Machine-learning estimates, not calculations

tetragonal MoO₂(101)/columbite MgNb₂O₆(100) interface by ML-estimated r2SCAN+rVV10 (remark: this method failed a lab check: work of separation) -> interfacial work of separation 1.5 J m-2
B2 YAg(100)/trigonal Sc₂C(011̄1) interface by ML-estimated r2SCAN+rVV10 -> interfacial work of separation 1.85 J m-2
AlB2-type ThNi₂(0001)/monoclinic TaSb₂(001) interface by ML-estimated r2SCAN+rVV10 -> interfacial work of separation 3.82 J m-2
hexagonal Nb₃Se₄(101̄0)/orthorhombic Nb₂B₃(010) interface by ML-estimated r2SCAN+rVV10 -> interfacial work of separation 2.32 J m-2
hexagonal YCu₅(0001)/rhombohedral LiPb(011̄2) interface by ML-estimated r2SCAN+rVV10 -> interfacial work of separation 1.82 J m-2
R-3m CuAlO2(01-12) on Fm-3m NaI(100) by ML-estimated r2SCAN+rVV10 -> interfacial work of separation 0.37 J m-2
Fd-3m YNi2(111) on Fm-3m VH2(111) by ML-estimated r2SCAN+rVV10 -> interfacial work of separation 2.62 J m-2
cubic GeTe(100)/hexagonal Li₃As(101̄1) interface by ML-estimated r2SCAN+rVV10 -> interfacial work of separation 0.94 J m-2
cubic TaIr₃(100)/hexagonal AuSn(101̄0) interface by ML-estimated r2SCAN+rVV10 -> interfacial work of separation 3.17 J m-2
Cmcm CrB(010) on Immm RbO(001) by ML-estimated r2SCAN+rVV10 (remark: this method failed a lab check: work of separation) -> interfacial work of separation 0.49 J m-2
hexagonal MoSe₂(0001)/monoclinic ScAl₃N₄(010) [wurtzite (11-20)] interface by ML-estimated r2SCAN+rVV10 -> interfacial work of separation 0.43 J m-2
In(101) deposited on Fe2P-type Pd₂Si(112̄1) by ML-estimated r2SCAN+rVV10 (remark: this method has passed no lab check, and failed one on pairs that react) -> interfacial work of separation 1.82 J m-2
Cr(110) deposited on fluorite-type CeO₂(110) by ML-estimated r2SCAN+rVV10 (remark: this method failed a lab check: a work of adhesion's change between two substrates) -> interfacial work of separation 2.74 J m-2
hexagonal MoC(112̄0)/bcc Cr(110) interface by ML-estimated r2SCAN+rVV10 -> interfacial work of separation 4.34 J m-2
tetragonal HfH₂(101)/trigonal Ti₂O(101̄0) interface by ML-estimated r2SCAN+rVV10 -> interfacial work of separation 3.57 J m-2
tetragonal Pt₃Ge(101)/hexagonal VB₂(101̄1) interface by ML-estimated r2SCAN+rVV10 -> interfacial work of separation 3.02 J m-2
tetragonal BaZrN₂(001)/cubic Li₂Se(110) interface by ML-estimated r2SCAN+rVV10 -> interfacial work of separation 0.69 J m-2
tetragonal NbAs(001)/antifluorite Ir₂P(110) interface by ML-estimated r2SCAN+rVV10 -> interfacial work of separation 4.57 J m-2
hexagonal Ru(0001)/orthorhombic MoP₂(111) interface by ML-estimated r2SCAN+rVV10 -> interfacial work of separation 3.88 J m-2
rock-salt HoS(100)/cubic Ge(100) interface by ML-estimated r2SCAN+rVV10 (remark: this method failed a lab check: work of separation) -> interfacial work of separation 1.62 J m-2
Ir(001) deposited on rock salt-type TiC(001) by ML-estimated r2SCAN+rVV10 (remark: this method has passed no lab check, and failed one on pairs that react) -> interfacial work of separation 3.97 J m-2
hexagonal Pt₂Ge(101̄0)/orthorhombic Y₃TaO₇(110) interface by ML-estimated r2SCAN+rVV10 (remark: this method failed a lab check: work of separation) -> interfacial work of separation 1.68 J m-2
tetragonal CoPt(001)/rhombohedral Ba₂BiSbO₆(011̄2) interface by ML-estimated r2SCAN+rVV10 (remark: this method failed a lab check: work of separation) -> interfacial work of separation 0.78 J m-2
Pnma LaYO3(100) on P-43n Ag3PO4(110) by ML-estimated r2SCAN+rVV10 -> interfacial work of separation 1.27 J m-2
Cmcm TaB(001) on I4/mmm ZrH2(101) by ML-estimated r2SCAN+rVV10 -> interfacial work of separation 3.34 J m-2
cubic LaPt₂(110)/orthorhombic CsS(011) interface by ML-estimated r2SCAN+rVV10 (remark: this method failed a lab check: work of separation) -> interfacial work of separation 0.89 J m-2
tetragonal CrO₂(100)/palmierite-type Sr₃V₂O₈(011̄2) interface by ML-estimated r2SCAN+rVV10 (remark: this method failed a lab check: work of separation) -> interfacial work of separation 0.99 J m-2
cubic ScSe(100)/cubic NdSe(100) interface by ML-estimated r2SCAN+rVV10 -> interfacial work of separation 0.68 J m-2
tetragonal Rb₂HgO₂(001)/trigonal La₂O₂Se(011̄1) interface by ML-estimated r2SCAN+rVV10 -> interfacial work of separation 0.3 J m-2
Cd(0001) deposited on fluorite-type NiSi₂(111) by ML-estimated r2SCAN+rVV10 (remark: this method has passed no lab check, and failed one on pairs that react) -> interfacial work of separation 1.29 J m-2
Pb(111) deposited on Al₂O₃(112̄0) (corundum type) by ML-estimated r2SCAN+rVV10 (remark: this method failed a lab check: a work of adhesion's change between two substrates) -> interfacial work of separation 0.47 J m-2
orthorhombic Pd₃B(110)/body-centered tetragonal In(001) interface by ML-estimated r2SCAN+rVV10 -> interfacial work of separation 2.71 J m-2